Estimates, from a fitted model

# ML-estimated formation enthalpy per atom [eV/atom]; ML-estimated incompressibility [GPa]; ML-estimated highest zone-centre phonon frequency [cm^-1]
Y3As5 is -1.2 77 240
LiMn2Br5 is -1.4 21.7 250
NaCH2 is -0.16 15.5 2900
ZnW6Se13 is -0.58 63 330
InZn is -0.04 53 130
La3AlGaAs5 is -1.2 70 330
Na2BeH4 is -0.29 23.1 1700
Na3BH6 is -0.30 18.8 2300